In₄Sn₅ in Fmm2 was studied in ML-r²SCAN, where its reflectance (633 nm) equals 85 %.
Ti4In2N in I4/mmm was studied in ML-r²SCAN, where its reflectance (633 nm) equals 50 %.
Within ML-r²SCAN, As₄CrMn₂ in C2/m is found to have a reflectance (633 nm) of 50 %.
Within ML-r2SCAN+rVV10, Bi2Ba in P-3m1 is found to have a reflectance (633 nm) of 52 %.
Within ML-r²SCAN, Ir₄La₃P₄ in Immm is found to have a reflectance (633 nm) of 45 %.
Within ML-r²SCAN, B₄LaRh₄ in P4₂/n is found to have a reflectance (633 nm) of 51 %.
Within ML-r2SCAN+rVV10, ZrAlAg14Sb2Pb in P2/m is found to have a reflectance (633 nm) of 65 %.
Within ML-r²SCAN, Co₃V₂ in C2/m is found to have a reflectance (633 nm) of 60 %.